# Learned estimates of DFT results for real and hypothetical materials

ML-r2SCAN gives Co$_{12}$Cu$_3$Ni$_{17}$Au (P$\bar{6}$m2) a mean linear CTE at room temperature of 12.6 10⁻⁶/K.

ML-r2SCAN, quasi-harmonic to first order gives Y$_4$Hf$_9$V$_3$Se$_{16}$ (P4/mmm) an α$_V$/3 at room temperature (r2SCAN) of 10.5 10⁻⁶/K.